Estimates, from a fitted model

Columns: ML-estimated bandgap [eV]; ML-estimated volume per atom [Å³]; ML-estimated room-temperature thermal conductivity [W/(m K)]; ML-estimated Debye temperature Θ_D [K]
Eu3Tl2Ge2Se8 = 1.72 28.8 0.71 165
trigonal AgS0.6ScTe1.4 (P-3m1) = 0.86 24.3 0.81 199
Ga0.75Fe0.25I3O9 = 2.61 14.55 1.74 265
SnAsS3 = 1.88 23.5 1.52 214
KMn0.99Rh0.01Bi = 0.33 31.1 2.71 168
Rb2ZnSn3Te8 = 1.14 37.2 0.51 135
cesium tetraiodogallate = 3.04 45.8 0.454 102
MnIn2CdS5 = 1.89 22.2 1.57 239
MgSb2S4 = 1.68 24.1 1.41 223
I0.9Sn0.1 = 1.16 43.9 0.57 96.5
cadmium peroxide = 3.62 12.43 5.7 370
K2SI2Br4 = 1.86 34.4 0.57 130
Li3O = 3.96 10.28 53 691
Ba3Bi2S7 = 1.52 28.4 0.74 208
Ca0.3Sr0.7Cd4Se5 = 1.99 27.6 1.26 188
Na2EuZnSb2 = 0.71 28.0 1.27 199
Nd2ZrTeO4 = 2.17 17.16 2.36 334
Ca2LuRuO6 = 1.37 12.41 2.88 466
cubic Ga0.28Fe2.72O4 (Fd-3m) = 1.71 10.43 6.3 536
InN0.98O0.02 = 0.89 15.23 65 387
HgSbO2Br = 2.71 20.0 0.91 171
AgCs1.92Li0.08S4V (Fddd) = 1.77 30.6 0.73 160
GdZnO3 (Pnma) = 4.27 12.07 3.52 404
Yb4PbCl4 = 1.07 27.4 0.91 194
orthorhombic Sb2S2.8Se0.2 (Pnma) = 1.59 24.5 0.98 211
BiYSSe2 = 0.56 26.7 1.13 200
K5In2.92Fe0.08F14 = 5.07 15.94 2.05 269
orthorhombic Ca4Ga2N4O (Cmce) = 2.86 14.18 3.43 480
cubic Sn0.1Ca0.9Se (Fm-3m) = 3.02 26.1 2.42 298
EuSr2Br7 = 3.08 33.3 0.87 154
Bi1.99Ca0.01Se3 = 0.32 28.4 1.21 180
WSe1.84S0.16 = 1.65 20.0 22.3 238